Calculated results with some random noise added

Q: What does approximate HSE06 give for substitutional silicon on the arsenic site complexed with substitutional silicon on the arsenic site (Si(As)–Si(As)) in cubic AsB?
A: The binding energy (energy cost of separating the pair) for neutral defects is 0.04 eV.

Task: estimate the approximate HSE06 result for palladium hopping between interstitial positions in ordered zinc-blende GeSi (space group F-43m, #216) (neutral charge state).
Answer: migration barrier in all three dimensions 0.08 eV

Task: estimate the approximate r2SCAN result for Li migration by the vacancy mechanism in ZnTe (space group F-43m) (zinc-blende, on Zn's site, paired with a vacancy of Zn, charge -3) (remark: The guest and the vacancy have formal charges of one sign, so they may repel, and be kept together only by the definition).
Answer: migration barrier in all three dimensions 1.26 eV

Task: estimate the approximate HSE06 result for Hf on Al's site next to a vacancy of N in wurtzite AlN (space group P63mc).
Answer: binding energy (energy cost of separating the pair) for Fermi energy at mid-gap -0.34 eV

Task: estimate the approximate HSE06 result for a vacancy of Si next to interstitial H in ZrSiO4 (space group I41/amd) (remark: the host may rearrange around v_Si–H_i(0); v_Si(0) can rearrange into a lower defect; the host may rearrange around v_Si(0); v_Si can rearrange into a lower defect).
Answer: binding energy (energy cost of separating the pair) for neutral defects 5.91 eV

Task: estimate the approximate HSE06 result for substitutional carbon on the sulfur site complexed with substitutional carbon on the sulfur site (C(S)–C(S)) in 2H-S2W (space group P6_3/mmc, #194).
Answer: (−/2−) level relative to the valence band maximum 1.12 eV

Task: estimate the approximate HSE06 result for substitutional carbon on the oxygen site complexed with substitutional tin on the silicon site (C(O)–Sn(Si)) in α-quartz O2Si (remark: C_O–Sn_Si(+2) may not be converged; the host may rearrange around C_O–Sn_Si(+2)).
Answer: binding energy (energy cost of separating the pair) for C(O)•• + Sn(Si)× -> (C(O)-Sn(Si))•• 2.75 eV

Q: What does approximate HSE06 give for phosphorus hopping between interstitial positions in garnet Al5O12Y3 (space group Ia-3d, #230) (1- charge state) (remark: In r2SCAN a form with the displaced host atom further from the guest, or the host further rearranged, lies up to 0.3 eV below the lowest compact form)?
A: The migration barrier in all three dimensions is 0.64 eV.